Q: What does ML-r2SCAN give for monoclinic MgIrCl<sub>6</sub> (space group C2)?
A: The asymptotic Curie temperature is 117 K.

Q: What does ML-r2SCAN+U give for the (001) surface of orthorhombic NaNiF<sub>6</sub> (space group Pnma)?
A: The predicted band gap at the surface is 1.06 eV.

Task: estimate the ML-r2SCAN result for trigonal ZrHfPbSb (space group P-3m1).
Answer: stiffness coefficient c<sub>44</sub> 61.9 GPa

Task: estimate the ML-r2SCAN result for Y4GaZn3 (space group P4/mmm).
Answer: lowest plasmon frequency 13.0 eV

Q: What does ML-r2SCAN give for tetragonal In<sub>2</sub>Rh<sub>3</sub>AgSn<sub>4</sub> (space group P-4m2)?
A: The solar absorptance α<sub>s</sub> (opaque) is 40.0 %.

Task: estimate the ML-r2SCAN result for rhombohedral Pr<sub>6</sub>MoO<sub>12</sub> (space group R-3).
Answer: m* (hole polaron) 10.4 m₀

Task: estimate the ML-r2SCAN+U+rVV10 and HSE06 result for triclinic Sn<sub>2</sub>OF<sub>8</sub> (space group P1).
Answer: longitudinal g<sub>max</sub> 161 mV m/N

Task: estimate the ML-r2SCAN result for trigonal CsMg<sub>3</sub>Sn<sub>2</sub>As<sub>3</sub>P<sub>2</sub> (space group P3m1).
Answer: maximum ω<sub>LO</sub>(Γ) 378 1/cm

Task: estimate the ML-r2SCAN result for cubic Mn<sub>6</sub>GaSiC<sub>2</sub> (space group Fm-3m).
Answer: Young modulus 212 GPa

Task: estimate the ML-r2SCAN+rVV10 shifted to the HSE06 gap result for rhombohedral C<sub>8</sub>H<sub>24</sub>O<sub>12</sub>Ti<sub>8</sub> (space group R-3).
Answer: predicted absorption onset relative to the band gap 0.061 eV

Task: estimate the ML-r2SCAN+U result for hexagonal AcMnO<sub>3</sub> (space group P6<sub>3</sub>cm) (at a temperature of 300 K).
Answer: c-axis lattice thermal conductivity 9.2 W/(m K)

Q: What does ML-HSE06 give for triclinic NaTa<sub>2</sub>BiAt<sub>2</sub>O<sub>6</sub> (space group P1)?
A: The below-gap reflectance is 0.154.

Task: estimate the ML-r2SCAN result for monoclinic Ba<sub>3</sub>In<sub>2</sub>(VO<sub>4</sub>)<sub>4</sub> (space group P2<sub>1</sub>/c).
Answer: stiffness coefficient c<sub>66</sub> 31.5 GPa

Task: estimate the ML-r2SCAN with spin–orbit coupling result for Rb6Zn2O5 (space group C2/m).
Answer: conduction-band spin splitting 0.0 meV

Q: What does ML-r2SCAN+rVV10 give for CuZn(110) in contact with FeB-type TiB(101) (remark: this method failed a lab check)?
A: The equilibrium contact angle is 6 degrees.

Q: What does ML-r2SCAN give for orthorhombic V<sub>3</sub>Mg<sub>2</sub>Ru<sub>3</sub> (space group Pmmm)?
A: The ρλ is 17.0 ×10⁻¹⁶ Ω m².